ML estimates for real and hypothetical materials:

intermetallic Ag4Sn (No. 87), (121) surface by an ML model of the study of adsorption in HSE06 (starting from r²SCAN's structures) → adsorption energy E_ads of Cl at the HSE06 level -0.51 eV
PrB2C2 (No. 127), (001) surface by ML-RPBE → Ead of H using RPBE -0.77 eV
Zn3In6Fe2HgSe13 (No. 36), (110) surface by ML-RPBE → Ead of Cl using RPBE -0.39 eV
intermetallic Fe5Ni (No. 164), (0001) surface by ML-r2SCAN → ΔE_CO* (r2SCAN) -1.87 eV
copper sulfide (Cu5S2) (No. 15), (100) surface by ML-RPBE → OH adsorption energy using the revised PBE functional of Hammer, Hansen and Nørskov 0.85 eV
Ba3Sr6Zr3Se10S5 (No. 187), (10-11) surface by an ML model of the study of adsorption in HSE06 (starting from r²SCAN's structures) → adsorption energy E_ads of H at the HSE06 level -0.15 eV
Cu3Ge2 (Cmcm), (110) surface by an ML model of the study of adsorption in HSE06 (starting from r²SCAN's structures) → adsorption energy E_ads of OH calculated with the HSE06 hybrid functional 0.19 eV
ordered ZnTe0.5Se0.5 (No. 122), (110) surface by an ML model of the study of adsorption in HSE06 (starting from r²SCAN+rVV10's structures) → adsorption energy E_ads of S at the HSE06 level 0.74 eV
YLuGa2O6 (C2/c), (201) surface by an ML model of the study of adsorption in HSE06+D4 (starting from r²SCAN's structures) → HSE06-D4 adsorption energy of H2O -1.35 eV
zirconium niobium arsenide (Zr3NbAs4) (No. 221), (111) surface by ML-RPBE → Ead of O using RPBE -1.58 eV
copper beryllium selenide (Cu3BeSe4) (No. 215), (110) surface by ML-RPBE → Ead of H using RPBE -0.24 eV
vanadium gold nitride (V3AuN2) (No. 166), (0001) surface by an ML model of the study of adsorption in HSE06 (starting from r²SCAN's structures) → adsorption energy E_ads of CO calculated with the HSE06 hybrid functional -0.48 eV
MgZnSi2As4 (No. 82), (100) surface by ML-RPBE → Ead of H using RPBE 0.00 eV
La3Ac4Po8 (No. 166), (10-12) surface by ML-RPBE → CO adsorption energy using the revised PBE functional of Hammer, Hansen and Nørskov -0.76 eV
intermetallic Ag2IrGa (No. 11), (100) surface by ML-r2SCAN → r²SCAN ΔE_ads(F) -0.33 eV
Mn3La (P63/mmc), (10-10) surface by ML-RPBE → Ead of H using RPBE -0.49 eV
intermetallic NbAu2 (No. 71), (101) surface by ML-RPBE → Ead of S using RPBE -1.82 eV
intermetallic Hf2WIn (No. 123), (201) surface by ML-RPBE → Ead of H using RPBE -0.91 eV
calcium palladium germanide (Ca3PdGe3) (No. 63), (110) surface by an ML model of the study of adsorption in HSE06 (starting from r²SCAN's structures) → adsorption energy E_ads of COOH calculated with the HSE06 hybrid functional -1.70 eV
Mg2Fe2Bi (Cmmm), (010) surface by an ML model of the study of adsorption in HSE06+D4 (starting from r²SCAN's structures) → HSE06+D4 adsorption energy of chlorine -1.74 eV
intermetallic Lu2Au2Ru (No. 127), (201) surface by ML-BEEF-vdW, on RPBE's structures → ΔE_ads of Cl* (DFT, BEEF-vdW) -2.26 eV
vanadium selenide (V2Se3) (No. 167), (01-12) surface by an ML model of the study of adsorption in HSE06 (starting from r²SCAN's structures) → adsorption energy E_ads of F at the HSE06 level -0.28 eV
intermetallic VWCo6 (No. 187), (11-24) surface by ML-r2SCAN → ΔE_HCOO* (r2SCAN) -2.72 eV
intermetallic Eu5Ni6Zn11 (No. 65), (151) surface by ML-r2SCAN → r²SCAN ΔE_ads(S) -2.74 eV